According to ML-DFT-r2SCAN, the (001) Be6SiO8 surface in #62 (from the bulk band edges) has an E_vac − E_VBM of 7.95 eV.
According to ML-DFT-r2SCAN, the (105) RaBe2P2 surface in #139 (from the bulk band edges) has an E_vac − E_VBM of 3.46 eV.
At the ML-DFT-HSE06 level, the (210) surface of Li6MnCl8 in Fm-3m (from the bulk band edges) shows an E_vac − E_VBM of 7.25 eV.
According to ML-DFT-r2SCAN, the (110) Te2MgO6 surface in #136 (from the bulk band edges) has an E_vac − E_VBM of 6.79 eV.
At the ML-DFT-r2SCAN level, the (112) GaAlAs2 surface in #115 (from the bulk band edges) shows an E_vac − E_VBM of 5.37 eV.
At the ML-DFT-r2SCAN level, the (111) K2Cu2HfS4 surface in #12 (from the bulk band edges) shows an E_vac − E_VBM of 3.54 eV.
At the ML-DFT-HSE06 level, the (001) KNa3HfO4 surface in #2 (from the bulk band edges) shows an E_vac − E_VBM of 4.91 eV.
At the ML-DFT-HSE06 level, the (101) surface of BaMgGe in Pnma (from the bulk band edges) shows an E_vac − E_VBM of 2.18 eV.
According to ML-r2SCAN+U, the (010) surface of Li7Mn7Fe3O21 in P-1 (from the bulk band edges) has an E_vac − E_VBM of 5.21 eV.
At the ML-DFT-HSE06 level, the (010) C32H28CaO14PbS4 surface in #12 (from the bulk band edges) shows an E_vac − E_VBM of 5.80 eV.
At the ML-DFT-HSE06 level, the (100) Ca5Ge6Sb2O20 surface in #2 (from the bulk band edges) shows an E_vac − E_VBM of 6.89 eV.
At the ML-DFT-HSE06 level, the (101) SmSbO4 surface in #141 (from the bulk band edges) (remark: 4f levels left out) shows an E_vac − E_VBM of 6.84 eV.
According to ML-DFT-HSE06, the (110) Sr3In2As4 surface in #58 (from the bulk band edges) has an E_vac − E_VBM of 3.71 eV.
According to ML-DFT-r2SCAN, the (101) MgZr2O5 surface in #63 (from the bulk band edges) has an E_vac − E_VBM of 7.08 eV.
According to ML-DFT-r2SCAN, the (11-3) Rb2Zr6O13 surface in #12 (from the bulk band edges) has an E_vac − E_VBM of 6.39 eV.
At the ML-DFT-HSE06 level, the (110) GeF4 surface in #217 (from the bulk band edges) shows an E_vac − E_VBM of 11.92 eV.
According to ML-r2SCAN+U, the (11-20) surface of Sr3Mn3Ni2Ge4O19 in P-6m2 (from the bulk band edges) has an E_vac − E_VBM of 6.47 eV.
At the ML-DFT-HSE06 level, the (101) MgSe2 surface in #58 (from the bulk band edges) shows an E_vac − E_VBM of 5.91 eV.
At the ML-DFT-r2SCAN level, the (-111) surface of Gd8Al7MoO24 in P-1 (from the bulk band edges) shows an E_vac − E_VBM of 4.83 eV.
At the ML-r2SCAN+rVV10 level, the (011) BaAl2Te2Se2 surface in #66 (from the bulk band edges) shows an E_vac − E_VBM of 5.96 eV.
At the ML-DFT-r2SCAN level, the (0001) KNaPdF6 surface in #149 (from the bulk band edges) shows an E_vac − E_VBM of 7.11 eV.
At the ML-DFT-HSE06 level, the (010) AgCdAlSe3 surface in #8 (from the bulk band edges) shows an E_vac − E_VBM of 5.81 eV.
According to ML-DFT-HSE06, the (201) C3H10N2O2 surface in #33 (from the bulk band edges) has an E_vac − E_VBM of 6.50 eV.
According to ML-DFT-HSE06, the (100) KY2CuS4 surface in #63 (from the bulk band edges) has an E_vac − E_VBM of 5.01 eV.
According to ML-DFT-HSE06, the (01-12) surface of Ba2AcSbO6 in R-3 (from the bulk band edges) has an E_vac − E_VBM of 4.97 eV.
According to ML-DFT-r2SCAN, the (110) B4As2O3Se6 surface in #45 (from the bulk band edges) has an E_vac − E_VBM of 5.80 eV.
According to ML-DFT-HSE06, the (100) surface of La2SeF4 in P42/mnm (from the bulk band edges) has an E_vac − E_VBM of 6.18 eV.
According to ML-DFT-HSE06, the (010) Cs4BaCe2HfO9 surface in #14 (from the bulk band edges) has an E_vac − E_VBM of 3.57 eV.
At the ML-DFT-r2SCAN level, the (101) AuVO4 surface in #88 (from the bulk band edges) shows an E_vac − E_VBM of 7.79 eV.
According to ML-DFT-r2SCAN, the (100) Ba4Sr(O2)5 surface in #87 (from the bulk band edges) has an E_vac − E_VBM of 4.23 eV.
According to ML-DFT-HSE06, the (112) TlAcTe2O8 surface in #126 (from the bulk band edges) has an E_vac − E_VBM of 7.26 eV.
At the ML-DFT-r2SCAN level, the (001) CsAsSe2 surface in #61 (from the bulk band edges) shows an E_vac − E_VBM of 4.30 eV.